Estimated by a model fitted to DFT

compound & theory & remark & work of separation [J m⁻²] \\
\hline
Fe$_3$Si(110) with a Ti$_3$AlN(100) overlayer & surrogate r2SCAN+rVV10 & - & 3.69 \\
Cu(110) with a ThSe(100) overlayer & surrogate r2SCAN+rVV10 & - & 1.86 \\
MgAg(110) with a Co$_2$Si(101) overlayer & surrogate r2SCAN+rVV10 & - & 2.8 \\
Nb$_3$Te(100) with a DyH$_2$(110) overlayer & surrogate r2SCAN+rVV10 & - & 2.31 \\
Hf$_3$Ge$_2$(110) with a LaCd(111) overlayer & surrogate r2SCAN+rVV10 & - & 2.76 \\
Co$_2$FeAl(111) with a Pt(111) overlayer & surrogate r2SCAN+rVV10 & - & 4.38 \\
SnO$_2$(101) with a TaS$_2$(0001) overlayer & surrogate r2SCAN+rVV10 & this method failed a lab check: work of separation & 0.4 \\
MgF$_2$(101) with a LaZn$_5$(0001) overlayer & surrogate r2SCAN+rVV10 & this method failed a lab check: work of separation & 0.81 \\
LiF(100) with a KAuO$_2$(010) overlayer & surrogate r2SCAN+rVV10 & - & 0.2 \\
SrMoO$_4$(001) with a Cu(110) overlayer & surrogate r2SCAN+rVV10 & this method failed a lab check: work of separation & 0.75 \\
C2/m HgCdO2(11-1) on P-3m1 Cs2PtC2(10-10) & surrogate r2SCAN+rVV10 & - & 0.54 \\
Ni$_3$Ge(110) with a hexagonal YSi$_2$(11$\bar{2}$0) overlayer & surrogate r2SCAN+rVV10 & - & 3.69 \\
Cu(111) on AlF3(10−10) (rhombohedral trifluoride structure) & surrogate r2SCAN+rVV10 & this method failed a lab check: a work of adhesion's change between two substrates & 0.23 \\
F-43m ZnS(110) on P21/c Ba2TiO4(10-1) & surrogate r2SCAN+rVV10 & - & 0.95 \\
tetragonal PbTiO$_3$(100) with a TiB$_2$(10$\bar{1}$1) overlayer & surrogate r2SCAN+rVV10 & this method failed a lab check: work of separation & 2.09 \\
Zn(0001) coating on Mo-terminated SrMoO$_3$(001) (cubic perovskite type) & surrogate r2SCAN+rVV10 & this method has passed no lab check, and failed one on pairs that react & 1.25 \\